Calculated results with some random noise added

When a pair made of substitutional nitrogen on the oxygen site and substitutional yttrium on the germanium site in alpha-quartz GeO2 is calculated with approximate HSE06 (remark: N_O–Y_Ge(+3) can rearrange into a lower defect; N_O–Y_Ge(+3) may not be converged; N_O–Y_Ge can rearrange into a lower defect; a lower state of N_O–Y_Ge(+3) may be missing; the host may rearrange around N_O(+2); Y_Ge can rearrange into a lower defect; the host may rearrange around Y_Ge(+1)), the association energy (positive = bound) for N_O^2+ + Y_Ge^+ ⇌ (N_O-Y_Ge)^3+ is 2.49 eV.
We ran approximate HSE06 on a pair made of substitutional silicon on the zinc site and substitutional silicon on the zinc site in wurtzite ZnO [P6_3mc] (remark: Si_Zn–Si_Zn(+4) may not be converged) and found that its association energy (positive = bound) for Si_Zn^2+ + Si_Zn^2+ ⇌ (Si_Zn-Si_Zn)^4+ is -2.01 eV.
When a pair made of substitutional fluorine on the oxygen site and substitutional sulfur on the oxygen site in α-quartz SiO2 is calculated with approximate HSE06 (remark: F_O–S_O(+1) has rearranged away from the named sites; the host may rearrange around F_O–S_O(+2)), the trap depth Ec − Et (2+/+) is 7.29 eV.
We ran approximate HSE06 on a pair made of substitutional yttrium on the hafnium site and substitutional zirconium on the hafnium site in m-HfO2 (remark: the host may rearrange around Y_Hf(+1)) and found that its association energy (positive = bound) for Y_Hf^+ + Zr_Hf^0 ⇌ (Y_Hf-Zr_Hf)^+ is 0.22 eV.
When a pair made of substitutional tin on the indium site and substitutional tin on the indium site in bixbyite In2O3 is calculated with approximate HSE06, the association energy (positive = bound) for Fermi level at the host's own trapped hole's level is -0.34 eV.
We ran approximate HSE06 on a pair made of substitutional aluminum on the zirconium site and substitutional nitrogen on the oxygen site in monoclinic ZrO2 (remark: the host may rearrange around Al_Zr–N_O(0)) and found that its trap depth Ec − Et (0/2-) is 2.36 eV.
We ran approximate HSE06 on a pair made of a magnesium vacancy defect and hydrogen at an interstitial site in MgO [Fm-3m] and found that its association energy (positive = bound) for neutral pair from neutral constituents is 7.53 eV.
We ran approximate HSE06 on Cl migration by the vacancy mechanism in Y3Al5O12 [Ia-3d] (garnet, on O's site, paired with a vacancy of O, charge +1) (remark: At the highest saddle the closed shell isn't the lowest electronic state) and found that its migration barrier in all three dimensions is 3.33 eV.